Rough figures, taken from calculations and perturbed at random.

Approximate DFT-r2SCAN association energy ((As<sub>Si</sub>-As<sub>Si</sub>)[2+] formed from As<sub>Si</sub>[+] + As<sub>Si</sub>[+], isolated defects minus complex) for As on Si's site next to As on Si's site in diamond cubic Si (Fd-3m): about -0.43 eV.
Based on approximate DFT-r2SCAN, the association energy ((Al<sub>Y</sub>-V<sub>O</sub>)[2−] formed from Al<sub>Y</sub>[−] + V<sub>O</sub>[−], isolated defects minus complex) for Al on Y's site next to a vacancy of O in cubic Y2O3 (Ia-3) is estimated at about 0.6 eV.
Turning to SrTiO<sub>3</sub>/KTaO<sub>3</sub>, (001) orientation, at the in-plane lattice constant of Sr<sub>0.5</sub>Pb<sub>0.5</sub>TiO<sub>3</sub> (remark: this method failed a lab check: barrier for electrons), the approximate dielectric-dependent hybrid with spin–orbit coupling electron barrier from the first layer into the second layer amounts to about 0.00 eV.
For B for Ge in the film (site 3, with 5 Ti and 2 Ge as neighbours) at a contact of amorphous Ti0.50(Si,Ge)0.50 on Si0.5Ge0.5, sample 3, the segregation energy with respect to a bulk site expected from approximate HSE06 with spin–orbit coupling is -0.35 eV.
According to approximate r²SCAN+rVV10 with HSE06 band edges, the hole barrier from the film into the substrate for CdSnP<sub>2</sub>(110)/rhombohedral MoS<sub>2</sub>(0001) equals 0.03 eV.
Entry for a N-on-O substitution complexed with an O monovacancy in cubic Y<sub>2</sub>O<sub>3</sub> (Ia-3) (remark: N_O–v_O(+6) has rearranged away from the named sites; N_O–v_O(+6) may not be converged; N_O–v_O(+5) may not be converged): approximate PBE0 (6+/5+) level relative to the valence band maximum = 1.16 eV.
Approximate DFT-HSE06 puts the three-dimensional migration energy for In migration by the interstitial mechanism in ZnSe (F-43m, zinc-blende, charge +1) at 0.3 eV.
The partition energy in GaAs relative to Ge for an interstitial fluorine impurity at the film-substrate interface of GaAs on Ge(001) (1.55 × 10¹⁴ atoms per square centimeter), according to approximate DFT-HSE06, is about -0.16 eV.
The approximate DFT-r2SCAN number for the segregation energy per defect of the Mo Σ19(116) GB with O_i at site 2 is -2.69 eV.
